Estimated by a model fitted to DFT

| formula | method | work of separation [J/m²] |
|---|---|---|
| Zr<sub>2</sub>InN(0001) on a PtSi(101) substrate | surrogate r2SCAN+rVV10 | 4.3 |